Q: What does ML-r2SCAN give for monoclinic As1 Bi3 Sb2 V6 (C2/m)?
A: The unscreened plasma energy of the conduction electrons is 1.79 eV.

Task: estimate the ML-r2SCAN result for tetragonal Ga1 V1 (P4/mmm).
Answer: unscreened plasma energy of the conduction electrons 4.25 eV